Surrogate-model predictions

Within estimated HSE06, the Y-on-Ga substitution next to the Ni_i defect in wurtzite GaN (remark: shallow levels aren't counted) is found to have a E_C − ε(+1/0) of 1.33 eV.
Within ML-estimated HSE06, P on N's site next to interstitial O in wurtzite AlN (remark: shallow levels aren't counted) is found to have a E_C − ε(0/-2) of 2.17 eV.
Within ML-predicted HSE06, C on B's site next to Ca on B's site in BN [F-43m] (remark: shallow levels aren't counted) is found to have a depth of the 0/-2 level below the CBM of 0.27 eV.